Compound & Functional & Remark & Schottky barrier to the conduction band [eV] \\
\hline
HfTe$_{2}$/ML GeS & ML-r2SCAN+rVV10 with HSE06 band edges & this method failed a lab check & 1.72 \\
ZrTe$_{2}$/ML MoS$_{2}$ & ML-r2SCAN+rVV10 with HSE06 band edges & this method failed a lab check & 0.82 \\
CoSi$_{2}$(111)/ML WSe$_{2}$ & ML-r2SCAN+rVV10 with HSE06 band edges & this method failed a lab check & 1.49 \\
Ni(110)/ML PtTe$_{2}$ & ML-r2SCAN+rVV10 with HSE06 band edges & this method failed a lab check & 0.99 \\
Cu(100)/ML ZrS$_{2}$ & ML-r2SCAN+rVV10 with HSE06 band edges & this method failed a lab check & 0.37 \\
Bi(01$\bar{1}$2)/ML HfSe$_{2}$ & ML-r2SCAN+rVV10 with HSE06 band edges & this method failed a lab check & 0.22 \\
monolayer PbI2 on Ni(111) & ML-r2SCAN+rVV10 with HSE06 band edges & this method failed a lab check & -0.09 \\
Au(100)/ML PtS$_{2}$ & ML-r2SCAN+rVV10 with HSE06 band edges & this method failed a lab check & 0.91 \\
monolayer SnSe2 on W(100) & ML-r2SCAN+rVV10 with HSE06 band edges & this method failed a lab check & 0.29 \\
Au(100)/ML PtTe$_{2}$ & ML-r2SCAN+rVV10 with HSE06 band edges & this method failed a lab check & 0.79 \\
Nb(110)/ML ZrNCl & ML-r2SCAN+rVV10 with HSE06 band edges & this method failed a lab check & -0.15 \\
monolayer BiOI on TiSe2 & ML-r2SCAN+rVV10 with HSE06 band edges & this method failed a lab check & 0.63 \\